These calculated values have been blurred a little, so none is exact

HfZrO4 in Pc, N on O's site next to Sc on Hf's site, an ordered alloy / approximate HSE / ε(2+/+) − Ev 1.94 eV
sapphire (Al2O3), La_Al-Ge_Al complex / approximate HSE (remark: some electrons of Ge_Al–La_Al(-3) may be the host's own) / ε(−/3−) − Ev 7.83 eV
diamond cubic Si in Fd-3m, cubic, Li_i-V_Si complex / approximate HSE (remark: the atom fills the vacancy) / ε(−/2−) − Ev 1.22 eV
monoclinic HfO2 in P2_1/c, monoclinic, F_i-S_O complex / approximate HSE (remark: S_O–F_i(+6) can rearrange into a lower defect; S_O–F_i(+6) may not be converged; S_O–F_i(+5) can rearrange into a lower defect; the host may rearrange around S_O–F_i(+5); S_O–F_i(+5) may not be converged; S_O–F_i can rearrange into a lower defect) / ε(6+/5+) − Ev 0.13 eV
monoclinic ZrO2 in P21/c, Al on Zr's site next to Ta on Zr's site / approximate HSE / ε(0/−) − Ev 5.01 eV
α-quartz SiO2 in P3_221, trigonal, N_O / approximate HSE / ε(0/−) − Ev 4.23 eV